Estimated by a model fitted to DFT

Crystal  Space group  Case  Theory  Migration barrier [eV]
GaN  P63mc  Cu migration by the interstitial mechanism, wurtzite, charge +2  estimated r²SCAN  1.08